Estimated by a model fitted to DFT

Task: estimate the estimated r2SCAN+rVV10 result for P42/mnm MoO2(100) on Pm-3m PdCu3(100).
Answer: work of separation 1.27 J/m²

Task: estimate the estimated r2SCAN+rVV10 result for F-43m BeSe(100) on Pcca BiGaO3(100).
Answer: work of separation 1.58 J/m²

Q: What does estimated r2SCAN+rVV10 give for the interface between Al (111) and YF₃ (111) (β-YF3 type) (remark: this method failed a lab check: a work of adhesion's change between two substrates)?
A: The work of separation is 0.55 J/m².

Q: What does estimated r2SCAN+rVV10 give for the tetragonal CdSnAs₂ (100)/cubic RuSe₂ (100) interface?
A: The work of separation is 1.14 J/m².

Q: What does estimated r2SCAN+rVV10 give for the interface between Re (0001) and Y-ended YB₂ (112̄1) (aluminium diboride type) (remark: this method has passed no lab check, and failed one on pairs that react)?
A: The work of separation is 2.57 J/m².

Q: What does estimated r2SCAN+rVV10 give for the orthorhombic TiB (001)/cubic K₂O (110) interface (remark: this method failed a lab check: work of separation)?
A: The work of separation is 2.03 J/m².

Q: What does estimated r2SCAN+rVV10 give for the cubic Ir (111)/trigonal BeF₂ (101̄1) interface (remark: this method failed a lab check: work of separation)?
A: The work of separation is 0.66 J/m².

Task: estimate the estimated r2SCAN+rVV10 result for the monoclinic TaSb₂ (201̄)/SiO₂ (110) [I4̄2d] interface (remark: this method failed a lab check: work of separation).
Answer: work of separation 0.99 J/m²

Q: What does estimated r2SCAN+rVV10 give for Fm-3m Co(100) on Cmcm Pd3Te2(010)?
A: The work of separation is 2.71 J/m².

Q: What does estimated r2SCAN+rVV10 give for the hexagonal Ti₂AlN (0001)/tetragonal Fe₂B (001) interface?
A: The work of separation is 5.43 J/m².

Task: estimate the estimated r2SCAN+rVV10 result for the tetragonal Pd₄S (100)/cubic Cu₃TaSe₄ (110) interface (remark: this method failed a lab check: work of separation).
Answer: work of separation 1.54 J/m²

Q: What does estimated r2SCAN+rVV10 give for the orthorhombic Ca₃VN₃ (100)/tetragonal CuBS₂ (101) interface?
A: The work of separation is 1.41 J/m².